Surrogate-model predictions

Crystal & Theory & Work of separation (WoS) [J/m²] \\
\hline
Fm-3m MnS(100) on Pnma GeS(001) & ML-r2SCAN+rVV10 & 0.48 \\